Predictions of a model fitted to DFT (not first-principles results):

ML-r2SCAN and r2SCAN+rVV10 run on Cs4ZrSnHg2Se8 (C2/m) finished: high-frequency dielectric constant = 5.42